Estimated by a model fitted to DFT

compound	symmetry	system	method	remark	result
4H-carborundum	-	Fe-O pair (Fe_i–O_i)	ML-predicted DFT-HSE06	-	binding energy (positive if they attract) (Fe_i(0) + O_i(0) → Fe_i–O_i(0)) 1.15 eV
o-hafnium(IV) oxide	#29	W-Cu pair (W_Hf–Cu_i)	surrogate DFT-HSE06	shallow levels aren't counted	transition level above valence band (+4/+3) 1.76 eV